Surrogate-model predictions

Crystal	Theory	Remark	W_sep [J m-2]
D0a TaNi3 (001)/hexagonal Be (0001) interface	estimated r2SCAN+rVV10	-	4.29
rhombohedral MoB2 (10-14)/C15 LuIr2 (100) interface	estimated r2SCAN+rVV10	-	3.55
D022 NbGa3 (001)/cubic Ag2O (100) interface	estimated r2SCAN+rVV10	this method failed a lab check: work of separation	3.02
Pm-3m ErMg(100) on R-3m PtTe(0001)	estimated r2SCAN+rVV10	-	2.68
hexagonal Be (10-10)/tetragonal Hf2Si (001) interface	estimated r2SCAN+rVV10	-	3.71
orthorhombic Cu2GeTe3 (010)/hexagonal Hf3Al3C5 (0001) interface	estimated r2SCAN+rVV10	-	1.63
L12 ThRh3 (110)/hexagonal ScB2 (11-20) interface	estimated r2SCAN+rVV10	-	5.07
hexagonal Zn (0001)/cubic AgCl (100) interface	estimated r2SCAN+rVV10	this method failed a lab check: work of separation	0.79
Pm-3m MgAu(100) on Fm-3m Pt(100)	estimated r2SCAN+rVV10	-	4.45
bcc Na (100)/orthorhombic ScSi (111) interface	estimated r2SCAN+rVV10	-	0.82
tetragonal MoSi2 (001)/tetragonal ZnF2 (110) interface	estimated r2SCAN+rVV10	this method failed a lab check: work of separation	1.57
L12 CuAu3 (111)/trigonal Sc2C (0001) interface	estimated r2SCAN+rVV10	-	3.48